Output of a DFT surrogate for possibly hypothetical materials.

1. LaAu2Ga2 in P4/nmm: ML-DFT-r2SCAN resistivity ρ at 300 K 33 uOhm cm
2. Ti3B2 in P4/mbm: ML-DFT-r2SCAN resistivity ρ at 300 K 36 uOhm cm